Surrogate-model predictions

Cu3Au(111) (Pm-3m) grown on TmIn3(100) (Pm-3m); ML-r2SCAN+rVV10; interface separation energy 2.38 J m⁻²